Mn2AsPO10 (Pna2_1, No. 33) by ML-r2SCAN+U => predicted volume deformation potential of the minimum direct band gap -2.92 eV
LiZn2InSeS3 (P1, No. 1) by ML-DFT-HSE06 => predicted smallest direct gap 2.99 eV
GeNiSe3 (R-3) by ML-r2SCAN+rVV10 => electron eff. mass (ab plane) 0.72 m₀
La4MgZn2Ni (R-3m) by ML-DFT-r2SCAN => C12 35 GPa
Y2WO6 (P2_12_12_1, No. 19) by ML-DFT-r2SCAN => V/N 12.9 Å³ per atom
GaSb7 (Pm) by ML-r2SCAN+rVV10 => universal anisotropy index A^U 2.59
Ta3SeRu (C2/m, No. 12) by ML-DFT-r2SCAN => interband contribution to ε2 at 1.25 eV 31.7
BaScIn4 (F-43m, No. 216) by ML-DFT-r2SCAN => abs. cross section per particle volume (small sphere in water, 400–700 nm) 14.8 μm²/μm³
Ca2MnF5 (P2_1/c, No. 14) by ML-r2SCAN+U => E(VB) − E(VB−1) in the spin channel of the valence-band maximum 0.004 eV
Fr2MnF5 (P4/mmm, No. 123) by ML-r2SCAN+U shifted to the HSE06 gap => photon energy at which the direct absorption coefficient reaches 10 μm⁻¹ 6.89 eV
AgTb2CuS4 (Cmcm, No. 63), temperature: 300 K by ML-DFT-r2SCAN => LTC along the c-axis 1.68 W/mK
amorphous Cr34Ge30Mg30Hf6 oxynitride with 12% N by ML-r2SCAN+rVV10 (remark: a learned potential made the glass) => mean bond distance 1.945 angstrom
ScFeSi2 (Pbam) by ML-DFT-r2SCAN => free-carrier plasma energy without interband screening 1.99 eV
Li11InMo6Ba24 (P1) by ML-DFT-HSE06 => predicted band gap in the presence of spin-orbit coupling 0.10 eV
Dy3CoGaSe7 (P6_3, No. 173) by ML-r2SCAN shifted to the HSE06 gap (remark: 4f levels left out) => predicted energy difference ΔE (absorption onset minus band gap) 0.114 eV
Ti6Pd16Mo7 (Fm-3m, No. 225) by ML-DFT-r2SCAN => interband contribution to ε2 at 2 eV 30.2
Rb2SrCu (P-3m1, No. 164) by ML-DFT-r2SCAN => total magnetic moment per atom 0.002 μ_B/atom
Cs2SrOsO6 (R-3) by ML-DFT-r2SCAN => splitting between the lowest and second-lowest conduction bands 0.63 eV
Sr4Ca11MgO16 (I4/mmm, No. 139) by ML-r2SCAN shifted to the HSE06 gap => predicted energy difference ΔE (absorption onset minus band gap) 0.211 eV
LuBi3O6 (I-42m) by ML-r2SCAN+U => total magnetic moment per atom 0.000 μ_B/atom
Y2AlTe4 (P2_1/m, No. 11) by ML-r2SCAN+rVV10 => cohesive energy 4.43 eV per atom
MgCu9 (P4/m, No. 83) by ML-DFT-r2SCAN => energy of the lowest non-ferromagnetic order relative to the ferromagnetic state 2 meV per magnetic atom
Si0.5Ge0.5/Si0.71875Ge0.28125 on Si(110) by ML-HSE06 + spin-orbit coupling => predicted band gap Eg of the first layer 0.68 eV
Ta4Zr3Ni (Pmmm, No. 47) by ML-DFT-r2SCAN => C11 207 GPa